Estimated by a model fitted to DFT

trigonal Sc$_{2}$C(01$\bar{1}$1)/trigonal SrMg$_{2}$As$_{2}$(10$\bar{1}$1); surrogate r²SCAN+rVV10 (remark: this method failed a lab check: work of separation); work of interfacial separation: 1.04 J/m^2
cubic Ta(110)/orthorhombic Bi$_{2}$TeO$_{5}$(100); surrogate r²SCAN+rVV10 (remark: this method failed a lab check: work of separation); work of interfacial separation: 3.62 J/m^2
rhombohedral NaInSe$_{2}$(10$\bar{1}$4)/hexagonal WS$_{2}$(0001); surrogate r²SCAN+rVV10; work of interfacial separation: 0.28 J/m^2
La(001)/Li$_{2}$O(110) (antifluorite type) stack; surrogate r²SCAN+rVV10 (remark: this method failed a lab check: a work of adhesion's change between two substrates); work of separation (WoS): 0.9 J/m^2
Ca(111)/CaMoO$_{4}$(001) (scheelite type) stack; surrogate r²SCAN+rVV10 (remark: this method failed a lab check: a work of adhesion's change between two substrates); work of separation (WoS): 1.25 J/m^2
Pm-3m ErMg(110) on P2/c ScNbO4(110); surrogate r²SCAN+rVV10 (remark: this method failed a lab check: work of separation); work of interfacial separation: 2.18 J/m^2
hexagonal Zr$_{3}$Al$_{3}$C$_{5}$(0001)/cubic LuS(100); surrogate r²SCAN+rVV10; work of interfacial separation: 1.72 J/m^2
cubic LaN(100)/tetragonal Ba$_{3}$SiO$_{5}$(001); surrogate r²SCAN+rVV10; work of interfacial separation: 0.72 J/m^2
tetragonal Zr$_{5}$Te$_{4}$(100)/trigonal CaMg$_{2}$As$_{2}$(0001); surrogate r²SCAN+rVV10 (remark: this method failed a lab check: work of separation); work of interfacial separation: 0.39 J/m^2
hexagonal Ti$_{3}$Al(20$\bar{2}$1)/hexagonal V$_{2}$AlC(0001); surrogate r²SCAN+rVV10; work of interfacial separation: 4.99 J/m^2
hexagonal WC(10$\bar{1}$1)/hexagonal Ti$_{2}$GaC(0001); surrogate r²SCAN+rVV10; work of interfacial separation: 5.08 J/m^2
cubic PrHg(110)/cubic NdMg$_{2}$(110); surrogate r²SCAN+rVV10; work of interfacial separation: 1.82 J/m^2
hexagonal WB$_{2}$(0001)/trigonal CaMg$_{2}$As$_{2}$(0001); surrogate r²SCAN+rVV10 (remark: this method failed a lab check: work of separation); work of interfacial separation: 1.86 J/m^2
orthorhombic SrSn(010)/cubic Ni(110); surrogate r²SCAN+rVV10; work of interfacial separation: 1.99 J/m^2
hexagonal AlB$_{2}$(0001)/orthorhombic ZnSiN$_{2}$(100); surrogate r²SCAN+rVV10 (remark: this method failed a lab check: work of separation); work of interfacial separation: 2.26 J/m^2
cubic SmRh(100)/tetragonal LaSF(101); surrogate r²SCAN+rVV10 (remark: this method failed a lab check: work of separation); work of interfacial separation: 1.9 J/m^2
Pnma BaH2(100) on Fm-3m NaCl(100); surrogate r²SCAN+rVV10; work of interfacial separation: 0.69 J/m^2
cubic Ir(100)/tetragonal BaSrTi$_{2}$O$_{6}$(100) [perovskite (110)]; surrogate r²SCAN+rVV10 (remark: this method failed a lab check: work of separation); work of interfacial separation: 1.7 J/m^2
Fm-3m YB12(110) on I41/a CaMoO4(001); surrogate r²SCAN+rVV10 (remark: this method failed a lab check: work of separation); work of interfacial separation: 1.96 J/m^2
cubic AcH$_{2}$(110)/orthorhombic ZrO$_{2}$(110); surrogate r²SCAN+rVV10 (remark: this method failed a lab check: work of separation); work of interfacial separation: 1.47 J/m^2
orthorhombic ZrSi$_{2}$(001)/tetragonal CaWO$_{4}$(001); surrogate r²SCAN+rVV10 (remark: this method failed a lab check: work of separation); work of interfacial separation: 0.84 J/m^2
hexagonal Cd(0001)/trigonal CaMg$_{2}$Sb$_{2}$(10$\bar{1}$1); surrogate r²SCAN+rVV10 (remark: this method failed a lab check: work of separation); work of interfacial separation: 0.66 J/m^2
cubic NbN(100)/tetragonal LiOH(001); surrogate r²SCAN+rVV10 (remark: this method failed a lab check: work of separation); work of interfacial separation: 0.63 J/m^2
cubic HfW$_{2}$(100)/hexagonal Hf$_{5}$Ge$_{3}$(10$\bar{1}$0); surrogate r²SCAN+rVV10; work of interfacial separation: 4.4 J/m^2
cubic Pb(100)/tetragonal TeO$_{2}$(100); surrogate r²SCAN+rVV10 (remark: this method failed a lab check: work of separation); work of interfacial separation: 0.39 J/m^2
R-3m PdCoO2(01-12) on P6322 Ni3N(10-11); surrogate r²SCAN+rVV10; work of interfacial separation: 2.57 J/m^2
tetragonal In(110)/rhombohedral CuRhO$_{2}$(01$\bar{1}$2); surrogate r²SCAN+rVV10 (remark: this method failed a lab check: work of separation); work of interfacial separation: 1.71 J/m^2
P63/mmc Zn(0001) on R-3m B13C2(0001); surrogate r²SCAN+rVV10; work of interfacial separation: 2.31 J/m^2
monoclinic Nb$_{2}$Se(100)/tetragonal HgCdTe$_{2}$(100) [zincblende (110)]; surrogate r²SCAN+rVV10 (remark: this method failed a lab check: work of separation); work of interfacial separation: 1.09 J/m^2
P4/mmm NbRu(110) on P4mm BaTiO3(100); surrogate r²SCAN+rVV10 (remark: this method failed a lab check: work of separation); work of interfacial separation: 2.57 J/m^2
cubic Li(111)/cubic ThSe(100); surrogate r²SCAN+rVV10; work of interfacial separation: 0.82 J/m^2
cubic LaTe(100)/cubic BaSnO$_{3}$(100); surrogate r²SCAN+rVV10 (remark: this method failed a lab check: work of separation); work of interfacial separation: 2.44 J/m^2